ML estimates for possibly hypothetical materials (not first-principles results):

β-AlGaO3/β-AlIn0.5Ga0.5O3 on β-Al0.25Ga1.75O3(−201) by an ML model of a dielectric-dependent hybrid + spin-orbit coupling (remark: this method failed a lab check) → electron barrier from the first layer into the second -0.61 eV
TaSnBr3O3 (Cmmm) by ML-G0W0 with spin-orbit coupling → estimated band gap 2.97 eV
amorphous La0.63Y0.31Ta0.06Ox by ML-HSE06 hybrid DFT (remark: a learned potential made the glass) → estimated gap with tail states 4.74 eV
NiRu intermetallic (P4/mmm) by ML-r2SCAN meta-GGA → plasma frequency 6.54 eV
amorphous Fe65Si19B16 by ML-r2SCAN meta-GGA (remark: a learned potential made the glass; the modulus is about 15% above a fully relaxed glass's) → Young's modulus 177 GPa
Sc(0001) contact to ML WS2 by ML-r2SCAN+rVV10 → unrelaxed work of separation 2.00 J/m²
SrCaRhGa intermetallic (R3m), (0001) face by ML-r2SCAN+rVV10 → surface energy 0.39 J/m²
potassium yttrium telluride (KYTe4) (P4/nbm), (110) face by ML-r2SCAN meta-GGA → surface energy 0.36 J/m²
Ge18H12Cl2N2O (P-1) by ML-HSE06 hybrid DFT → estimated band gap 1.58 eV
silver chromium niobium sulfide (Ag2Cr3NbS8) (P21) by ML-r2SCAN+rVV10 → energy of formation -0.86 eV per atom
LaHfPd intermetallic (I41/acd) by ML-r2SCAN meta-GGA → bulk modulus 78 GPa
LaSe/SiGe(110) interface by ML-r2SCAN with HSE06 band edges (remark: this method failed a lab check) → electron barrier 0.91 eV
amorphous ScYO3 on InAlAs2 by ML-r2SCAN with hybrid band edges (remark: a learned potential made the glass; this method failed a lab check) → electron barrier 1.82 eV
Ba0.5Sr0.5TiO3–KTa0.25Nb0.75O3 heterointerface, strained to KTa0.5Sb0.5O3 (001) by an ML model of a dielectric-dependent hybrid + spin-orbit coupling (remark: this method failed a lab check) → hole barrier from the first layer into the second 0.25 eV
Mn4Ni12Sn4Sb3Se (P4/mmm) by ML-r2SCAN meta-GGA → plasma frequency 4.16 eV
amorphous La0.41Zr0.33Hf0.26Ox by ML-r2SCAN meta-GGA (remark: a learned potential made the glass) → static dielectric constant 23.3
calcium copper oxide (CaCu2O4) (I41/a), hydrogen interstitial by ML-HSE06 hybrid DFT (remark: further charges may be stable) → transition level above valence band (+1/0) 1.68 eV
Be3ReO2(OH)N2 (100) surface (Pm), from the bulk band edges by ML-r2SCAN meta-GGA → ionization potential 4.63 eV
amorphous Al-Hf-Si-O-N (cation ratio Al:Hf:Si = 57:30:13, N/(N+O) = 0.4) by ML-r2SCAN+rVV10 (remark: a learned potential made the glass) → density 5.54 g/cm³
LaNiRh intermetallic (Imma), (110) face by ML-r2SCAN meta-GGA → surface energy 1.32 J/m²
Ti2NbO6 (P-31m), (21-31) surface by ML-DFT (PBEsol) → work function 4.45 eV
Sr8Sc3Ag12Bi16Pd (R3m) by ML-r2SCAN meta-GGA → shear modulus 19.9 GPa
Ti in the Ni matrix (T = 650 K) by ML-r2SCAN meta-GGA → free energy of segregation to grain boundaries -0.39 eV
Y4SnSbSe2 (P2/m), (001) surface by ML-r2SCAN+rVV10 → surface energy 1.12 J/m²
CsAs2Se3 (Pnma) by ML-r2SCAN+rVV10 (remark: without LO-TO splitting) → top optical phonon 292 cm⁻¹
Sr2Mn2O5 (Imma) by ML-r2SCAN meta-GGA → estimated band gap 0.31 eV
Ag3HfS4 (P-43m), (100) surface by ML-r2SCAN meta-GGA → surface energy 0.29 J/m²
rubidium gadolinium scandium oxide (Rb3GdSc2O6) (I-42d) by ML-HSE06 hybrid DFT → estimated band gap 4.73 eV
mercury sulfide (P3221), hydrogen interstitial by an ML model of the study of a defect (r2SCAN+rVV10, against HSE06's band edges) (remark: further charges may be stable) → defect's formation energy in mid-gap, under the growth that favours it 1.02 eV
Ru3Al deposited on a-ZrO2 by ML-r2SCAN meta-GGA (remark: a learned potential made the glass; this method failed a lab check) → effective work function 4.30 eV
CuGeAsS (R3m), chromium substituting for germanium by ML-r2SCAN with HSE06 band edges (remark: further charges may be stable) → transition level above valence band (0/-1) 0.29 eV
V2Sn intermetallic (Pnma), (013) face by ML-r2SCAN+rVV10 → surface energy 1.76 J/m²